| formula | space group | theory | ρ0λ along the best axis [×10⁻¹⁶ Ω m²] |
|---|---|---|---|
| ZrNiSe2 | #36 | ML-r2SCAN | 187 |
| Ce2ScP | #63 | ML-r2SCAN | 23.9 |
| Rh2InSc3Zr2Mg | #63 | ML-r2SCAN | 14.6 |
| YMgTi4N6 | I4/mmm | ML-r2SCAN | 11.2 |
| Cr5Ag4 | #139 | ML-r2SCAN | 17.2 |
| Zr2Ir4AgSi3 | P-4m2 | ML-r2SCAN | 14.5 |
| Mn2HoCP | #63 | ML-r2SCAN | 54.1 |
| Ac3Ru2Ge4 | C2/m | ML-r2SCAN | 20.9 |
| Al3W4B4 | #71 | ML-r2SCAN | 10.9 |
| AlIr3 | #127 | ML-r2SCAN | 9.4 |
| VScC2 | #194 | ML-r2SCAN | 13.0 |
| Ir2TaHf | #69 | ML-r2SCAN | 8.4 |
| Bi2Mg2Y | #63 | ML-r²SCAN+rVV10 | 15.8 |
| Pd3MnY2Si4 | #115 | ML-r2SCAN | 17.6 |
| SrBaPd2As2 | P-3m1 | ML-r2SCAN | 11.0 |
| RuRa2P | #160 | ML-r²SCAN+rVV10 | 19.2 |
| GaPt4Ge3 | #146 | ML-r2SCAN | 20.7 |
| GaCu7Ba2 | #115 | ML-r2SCAN | 14.0 |
| BiNi2In3Be3O4 | #12 | ML-r2SCAN | 16.9 |
| AlCoFeNb | #47 | ML-r2SCAN | 14.4 |
| PtLaSeSi | #141 | ML-r2SCAN | 17.2 |
| ZnLi8Si2 | #71 | ML-r2SCAN | 20.2 |
| SnHgSe | #63 | ML-r²SCAN+rVV10 | 88 |
| La2NiCuSn4 | Amm2 | ML-r2SCAN | 22.7 |
| Ba5AgAs | P21/m | ML-r²SCAN+rVV10 | 67.1 |
| AlPt6Ta | #123 | ML-r2SCAN | 50.3 |
| LaHfGe2 | #129 | ML-r2SCAN | 18.0 |
| EuY2Zn22Si2Pd2 | #1 | ML-r2SCAN | 19.7 |
| GaPd3 | #63 | ML-r2SCAN | 10.7 |
| Pd8In6AlMn | #12 | ML-r2SCAN | 11.8 |
| Ca3Ni7Si4 | C2/m | ML-r2SCAN | 11.8 |
| InZn2Mn | #123 | ML-r2SCAN | 10.4 |